Rough figures, taken from calculations and perturbed at random

{"compound": "ferroelectric orthorhombic HfO2", "system": "vacancy–Ti complex (V_Hf–Ti_Hf)", "method": "approximate DFT-HSE06", "remark": "Ti_Hf–v_Hf can rearrange into a lower defect; v_Hf can rearrange into a lower defect", "complex binding energy for Ti_Hf⁰ + V_Hf²⁻ ⇌ (Ti_Hf–V_Hf)²⁻ (> 0 is attractive) [eV]": 0.28}
{"compound": "4H-SiC", "system": "H–As complex (H_i–As_Si)", "method": "approximate DFT-HSE06", "complex binding energy for neutral pair from neutral constituents (> 0 is attractive) [eV]": 2.42}
{"compound": "diamond cubic Si", "space_group": "Fd-3m", "system": "interstitial F next to interstitial H", "method": "approximate DFT-HSE06", "complex binding energy for F_i¹⁺ + H_i¹⁻ ⇌ (F_i–H_i)⁰ (> 0 is attractive) [eV]": 1.13}
{"compound": "HfZrO4", "space_group": "Pc", "system": "La on Hf's site next to a vacancy of O, an ordered alloy", "method": "approximate DFT-HSE06", "complex binding energy for La_Hf¹⁻ + V_O¹⁺ ⇌ (La_Hf–V_O)⁰ (> 0 is attractive) [eV]": 0.49}
{"compound": "sapphire (Al2O3)", "system": "O–Ga complex (O_i–Ga_Al)", "method": "approximate DFT-HSE06", "remark": "some electrons of Ga_Al–O_i(-4) may be the host's own; Ga_Al–O_i(-4) may not be converged; some electrons of Ga_Al(-2) may be the host's own", "complex binding energy for Ga_Al²⁻ + O_i²⁻ ⇌ (Ga_Al–O_i)⁴⁻ (> 0 is attractive) [eV]": -0.15}
{"compound": "wurtzite AlN", "space_group": "P63mc", "system": "O–B complex (O_N–B_Al)", "method": "approximate DFT-HSE06", "complex binding energy for B_Al⁰ + O_N¹⁻ ⇌ (B_Al–O_N)¹⁻ (> 0 is attractive) [eV]": 1.41}